Learned estimates of DFT results for real and hypothetical materials.

At the ML-r²SCAN level, amorphous hafnium tin indium zinc oxide (Sn/(Hf+Sn+In+Zn) = 0.3, In/(Hf+Sn+In+Zn) = 0.28, Zn/(Hf+Sn+In+Zn) = 0.11) (remark: a learned potential made the glass) shows a static relative permittivity εr of 16.